* Ca3Ho3Zn2Cu4Pb3 (Im-3m): ML-r²SCAN incompressibility 59 GPa
* hexagonal GaFeDy3Po7 (P63, no. 173): ML-HSE06 high-frequency relative permittivity 11.4
* a-Cu41Si59: ML-r²SCAN (remark: a learned potential made the glass; the modulus is about 15% above a fully relaxed glass's) Young's modulus E 100 GPa
* monoclinic ScBiPb2O6 (P21/m, no. 11): ML-r²SCAN estimated E_gap 0.85 eV
* trigonal Mg2NbGe2Bi3O4 (P-3m1, no. 164): ML-r²SCAN rigidity modulus 31.1 GPa
* Fm-3m Ar(110) on P-3m1 CaMg2As2(0001): ML-r2SCAN+rVV10 with HSE06 band edges band offset VBM(Ar) − VBM(CaMg2As2) -7.25 eV
* HfSiO4(101) covered by NaYS2(0001): ML-r2SCAN+rVV10 (remark: this method failed a lab check) separation work 1.17 J/m^2
* tetragonal CaSb2S6 (P42/mnm, no. 136), iron atom occupying a calcium lattice site: ML-HSE06 (remark: further charges may be stable) (0/+1) charge transition level above the VBM 0.53 eV